crystal	symmetry	system	functional	remark	acceptor level (0/-1) above E<sub>v</sub> [eV]
Sr<sub>3</sub>In<sub>2</sub>P<sub>4</sub>	#15	In<sub>i</sub> center	ML-HSE06 hybrid DFT	further charges may be stable	1.5
Sr<sub>3</sub>Mg<sub>2</sub>Au<sub>2</sub>As<sub>4</sub>	#164	Al<sub>Mg</sub> center	ML-HSE06 hybrid DFT	further charges may be stable	0.6
SnSe<sub>2</sub>	#14	Sn<sub>Se</sub> center	ML-HSE06 hybrid DFT	further charges may be stable	1.6
As<sub>2</sub>Pd<sub>2</sub>O<sub>5</sub>	#84	O<sub>i</sub> center	ML-HSE06 hybrid DFT	further charges may be stable	1.2